Estimates, from a fitted model

# ML-estimated Debye temperature θ_D [K]; ML-estimated atomic volume [Å³]; ML-estimated Young's modulus [GPa]; ML-estimated enthalpy of formation from the elements [eV/atom]
Pr-Mn-Ni compound Pr2MnNi2 is 200, 20, 54, -0.21
Ni0.0075Fe0.01Co0.0025W0.98 is 370, 15.8, 377, 0.02
titanium iridium silicide TiIrSi is 370, 14.4, 282, -1.0
tin selenide SnSe3 is 180, 26, 38.0, -0.36
CuOHBr is 240, 14.5, 43.0, -0.78
Pr-Ti-Pd compound PrTiPd2 (Cmcm, no. 63) is 190, 19.4, 63, -0.67
ScB4Ru3 is 590, 10.5, 362, -0.58
LuSbMg is 260, 25, 95, -0.73
BaBi2Rh3 is 200, 22, 99, -0.40
GeAs4S7 is 210, 24, 28.3, -0.21
NdB2Os2 is 320, 14.7, 192, -0.44
Sr2MgP2 is 320, 27, 73, -1.2
thallium tin arsenide Tl5SnAs3 is 130, 28, 37.8, -0.05
lithium oxide LiO6 is 340, 11.4, 31.1, -0.36
Sr-Pt-Bi compound SrPt2Bi2 is 140, 25, 53, -0.62
Pr-Co-Sn compound Pr3Co4Sn13 is 270, 22, 112, -0.41
ZrTlTe2 is 160, 30, 51, -0.8
AlBa2O6Cl is 350, 15.2, 85, -2.3
Ca-Mn compound CaMn5 is 350, 16.4, 111, -0.03
LuGe2Rh is 270, 17.7, 138, -0.8
ErAlAsH4C6O6 is 340, 12.3, 44.1, -1.2
ZrAs1.33Sb0.07Se0.5 is 350, 19.8, 150, -1.1
B2Pt is 400, 9.6, 242, -0.08
molybdenum aluminum tin silicide Mo0.948Al0.954Sn0.1098Si0.9882 is 550, 14.6, 279, -0.40
Ta-Cu compound Ta0.1Cu0.9 is 300, 12.4, 143, 0.03
SeSb2 is 200, 28, 53, -0.15
SrH2O2 is 340, 12.0, 48.4, -2.0
erbium silicide Er5Si3 is 300, 23, 137, -0.8
Yb2Mn3B is 290, 16.7, 117, -0.29
thallium phosphide TlP is 200, 26, 62, 0.00
holmium platinum selenide HoPt3Se4 is 210, 21, 81, -0.8
Hf3Cu15Ge11 is 330, 14.4, 145, -0.23